compound, symmetry, case, functional, remark, result
InAs/In0.5Al0.375Ga0.125As on In0.27Ga0.73As(001), -, -, ML-HSE06 with spin–orbit coupling, this method failed a lab check, electron barrier from the first layer into the second 0.57 eV
ZrAuIn, F-43m, Au vacancy, ML-r²SCAN with HSE06 band edges, further charges may be stable, transition level above valence band (+1/0) 0.37 eV
Ga (010) deposited on N-terminated Ta2N (−12−11), -, -, ML-r²SCAN+rVV10, this method failed a lab check, work of separation 2.45 J/m²
LaPdCu2O2S2, "P4mm, #99", -, ML-r2SCAN, -, bulk modulus 97 GPa
LuWO4Cl, "P4/nmm, #129", -, ML-r2SCAN, -, shear modulus 24.6 GPa
ZrNi contact to O-terminated diamond (111), -, -, ML-r2SCAN, -, interface energy -6.15 J/m²
Cs2Ba2Ca3H12 (cesium barium calcium hydride), "R-3, #148", (02-27) slab, ML-r2SCAN, -, ionization energy 4.22 eV
WSe2 (0001) [P6_3/mmc]/InSb (110) [F-43m] junction, -, -, ML-r²SCAN+rVV10, this method failed a lab check, work of separation 0.22 J/m²